Machine-learning estimates, not calculations

Within estimated HSE06, the Hf-on-Sn substitution as a nearest neighbour of Be at a site normally held by Sn in alpha-SnO is found to have a binding energy associated with Be_Sn(-1) + Hf_Sn(0) → Be_Sn–Hf_Sn(-1) of 0.14 eV. Within surrogate HSE06, Sb occupying one Si site as a nearest neighbour of a single Mn interstitial in c-Si is found to have a binding energy (positive if they attract) (between neutral defects) of 0.2 eV.